Calculated results with some random noise added

We ran approximate HSE06 on C in place of one O atom paired with Ge in place of one Ga atom in monoclinic Ga2O3 and found that its binding energy of the pair in charge state 0 is 1.58 eV.
When F on the O site paired with a Ga atom occupying a Zr site in monoclinic ZrO2 is calculated with approximate HSE06, the pair binding energy at total charge -2 is 0.84 eV.
We ran approximate HSE06 on C at a N site next to substitutional Ca on the Al sublattice in 2H-AlN (remark: C_N–Ca_Al(+4) may not be converged) and found that its stabilization energy of the pair in C_N(+3) + Ca_Al(+1) → C_N–Ca_Al(+4) is 3.82 eV.
We ran approximate HSE06 on the O-on-As substitution immediately neighbouring a single Ga atom replacing As in zinc-blende GaAs [F-43m] and found that its binding energy associated with Ga_As(-2) + O_As(+1) → Ga_As–O_As(-1) is 1.03 eV.
When Mg occupying one Si site with the B-on-C substitution as its nearest neighbour in 4H-SiC is calculated with approximate HSE06 (remark: B_C–Mg_Si(+3) can rearrange into a lower defect; B_C–Mg_Si can rearrange into a lower defect), the defect-pair binding energy for B_C(+1) + Mg_Si(+1) + h⁺ → B_C–Mg_Si(+3) is 2.97 eV.
When C on O's site next to In on Hf's site in monoclinic HfO2 is calculated with approximate HSE06 (remark: the host may rearrange around C_O–In_Hf(+5); the host may rearrange around C_O(+6); C_O(+6) may not be converged), the pair binding energy at total charge +5 is 2.07 eV.
We ran approximate HSE06 on Ga on Si's site next to Ga on Si's site in diamond cubic Si [Fd-3m] and found that its binding energy (positive if they attract) (Ga_Si(-1) + Ga_Si(-1) + 2 h⁺ → Ga_Si–Ga_Si(0)) is 0.93 eV.